Predictions of a model fitted to DFT for possibly hypothetical materials

the Ga0.5In0.5As/Ga0.0625In0.9375P interface, pseudomorphic on InAs(001) was studied in ML-HSE06 + SOC (remark: this method failed a lab check), where its CBO (In0.9375Ga0.0625P relative to In0.5Ga0.5As) equals 0.37 eV.
The (112) surface of ZrW6Mo5 (space group Immm) was studied in ML-r²SCAN, where its surface formation energy equals 3.18 J/m2.
GaCo10AsW6 (space group C2/m, No. 12) was studied in ML-r²SCAN, where its plasma frequency ωp equals 1.96 eV.
MgHg2CdS4 (space group I-42m, No. 121) was studied in ML-r²SCANh, where its predicted VBM–CBM gap equals 1.75 eV.
Y2Zr3N6 (space group C2/m) was studied in ML-r²SCAN, where its K0 equals 180 GPa.
Within ML-GGA-PBEsol, SrZrFeTiSiN3 (space group P4/nmm, No. 129) is found to have a shear modulus G of 81 GPa.
Within ML-r²SCAN, the (11-1) surface of TiO2 (space group P21/c) is found to have an ionization potential of 7.44 eV.
Within ML-r²SCAN, the (010) facet of Ba2YRhAl3Si2 (space group Amm2, No. 38) is found to have an E_vac − EF of 1.98 eV.